ML-DFT-r2SCAN predicts that Zr3Zn on amorphous HfSiO4 (remark: a learned potential made the glass; this method failed a lab check) has a gate electrode EWF of 3.92 eV.

ML-HSEsol gives RbK2InAs2 (No. 57) a static relative permittivity of 12.6.